Estimated by a model fitted to DFT

With estimated HSE06, we obtain for a V_Hf vacancy beside the Hf vacancy in monoclinic HfO2 a binding energy (positive if they attract) (v_Hf(-4) + v_Hf(-4) → v_Hf–v_Hf(-8)) of -1.76 eV.

With estimated HSE06, we obtain for an As_Si substitution next to an extra, interstitial copper atom in quartz (SiO2) (space group P3221) an association energy for As_Si(0) + Cu_i(+1) → As_Si–Cu_i(+1) of 0.97 eV.

Calculations on selenium at an oxygen site beside cadmium on the tin site in rutile SnO2 with estimated HSE06 yield a charge-conserving binding energy for Cd_Sn(-2) + Se_O(0) → Cd_Sn–Se_O(-2) of 0.43 eV.

Calculations on the Ca_Hf-In_Zr complex in Hf0.5Zr0.5O2 in hafnia's polar orthorhombic form, with Hf and Zr in alternate (001) planes with ML-estimated HSE06 yield a binding energy (positive if they attract) (between neutral defects) of 0.65 eV.

Calculations on the first-neighbour pair formed by Hf occupying one In site and the Be_In substitutional defect in bixbyite In2O3 with ML-predicted HSE06 yield a binding energy (positive if they attract) (Be_In(-1) + Hf_In(+1) → Be_In–Hf_In(0)) of 0.52 eV.

Calculations on N at an interstitial site directly beside one Nb atom in place of a host Ga atom in beta-Ga2O3 (space group C2/m) with ML-HSE06 yield an energy lowering upon pairing, Nb_Ga(+1) + N_i(-1) → Nb_Ga–N_i(0) of 1.22 eV.

Calculations on As on In's site next to a vacancy of P in zinc-blende InP with ML-predicted HSE06 yield a Fermi-level-dependent binding energy at the conduction band's bottom of 1.08 eV.

Calculations on a nearest-neighbor pair of a C_i interstitial and a Mg_Ga substitution in wurtzite GaN with ML-predicted HSE06 yield a binding energy for Mg_Ga(-1) + C_i(+2) → Mg_Ga–C_i(+1) of 1.54 eV.

With ML-estimated HSE06, we obtain for B on Si's site next to Mg on Si's site in 4H-SiC (space group P63mc) a defect-pair binding energy for B_Si(-1) + Mg_Si(+1) → B_Si–Mg_Si(0) of 0.87 eV.

With ML-predicted HSE06, we obtain for the Ti_Zn substitutional defect as a nearest neighbour of substitutional Br on the S site in zinc-blende ZnS a binding energy of the neutral pair of 0.95 eV.

Calculations on a nearest-neighbor pair of interstitial chlorine and arsenic in place of one nitrogen atom in wurtzite AlN (space group P63mc) with ML-estimated HSE06 yield an energy lowering upon pairing, As_N(+1) + Cl_i(+1) → As_N–Cl_i(+2) of 0.22 eV.

Calculations on substitutional B on the Ge site with one Mg atom in place of a host Ge atom as its nearest neighbour in alpha-quartz GeO2 with ML-estimated HSE06 yield a binding energy, neutral complex from neutral partners of 1.61 eV.

With ML-predicted HSE06, we obtain for Sr at an Al site paired with an extra, interstitial H atom in θ-Al2O3 a binding energy associated with Sr_Al(+1) + H_i(+1) → Sr_Al–H_i(+2) of 0.21 eV.

With ML-estimated HSE06, we obtain for the first-neighbour pair formed by the Ni interstitial and N at an interstitial site in silicon a binding energy (positive if they attract) (N_i(0) + Ni_i(0) → N_i–Ni_i(0)) of 0.76 eV.

With ML-HSE06, we obtain for a Zn vacancy beside Ag replacing a Zn atom in wurtzite ZnO a binding energy (positive if they attract) (between neutral defects) of 0.8 eV.

With surrogate HSE06, we obtain for Ti on the La site paired with a H atom at an interstitial site in hexagonal La2O3 an association energy for Ti_La(0) + H_i(-1) → Ti_La–H_i(-1) of 0.33 eV.

Calculations on Zr on the Mg sublattice adjacent to Li at a site normally held by Mg in MgO (space group Fm-3m) with ML-estimated HSE06 yield a neutral binding energy of 5.78 eV.

With ML-estimated HSE06, we obtain for a nearest-neighbor pair of substitutional titanium on the germanium sublattice and a gallium atom occupying a germanium site in germanium a fixed-charge binding energy for Ga_Ge(-1) + Ti_Ge(0) → Ga_Ge–Ti_Ge(-1) of -0.02 eV.

With surrogate HSE06, we obtain for P on Si's site next to interstitial Mn in β-Si3N4 (space group P63/m) a binding energy of the +1 complex of 0.59 eV.

Calculations on a complex of the Cl interstitial and an interstitial Fe atom at nearest-neighbour separation in sinoite (Si2N2O) with ML-estimated HSE06 yield a pair binding energy (Cl_i(+1) + Fe_i(+1) → Cl_i–Fe_i(+2)) of -0.28 eV.

Calculations on substitutional Ti on the Hf site directly beside the Mg-on-Hf substitution in hafnon, HfSiO4 with ML-HSE06 yield a charge-conserving binding energy for Mg_Hf(0) + Ti_Hf(0) → Mg_Hf–Ti_Hf(0) of 0.25 eV.

With ML-predicted HSE06, we obtain for the nearest-neighbour configuration of Si at a site normally held by B and interstitial Cl in cubic BN a binding energy (positive if they attract) (Si_B(+1) + Cl_i(-1) → Si_B–Cl_i(0)) of 1.46 eV.

With ML-estimated HSE06, we obtain for Nb occupying one Ti site as a nearest neighbour of La at a site normally held by Sr in tetragonal SrTiO3 a binding energy, neutral complex from neutral partners of -0.16 eV.

Calculations on the Ge_Zr-Si_Zr complex in monoclinic ZrO2 with surrogate HSE06 yield a binding energy (positive if they attract) (Ge_Zr(-2) + Si_Zr(-1) → Ge_Zr–Si_Zr(-3)) of 0.13 eV.